Estimates, from a fitted model

# ML-estimated volume per atom [Å³]; ML-estimated enthalpy of formation from the elements [eV atom⁻¹]
Na₀.₉₉Rb₀.₀₁BiO₂: 15.8 -1.48
(NH4)2CuCl2I2: 15.0 -0.50
CdFeF₅: 13.6 -2.46
FeHg₂P₀.₂C₃.₈N₂O₄: 17.5 -0.59
Ba3NdPC3O13 (R3m): 14.1 -2.73
BaSi₂S₅ (Pccn): 25 -1.35
LiEu₂CN₂Cl₃: 19.4 -1.76
AsH₈N₄Cl: 10.3 -0.20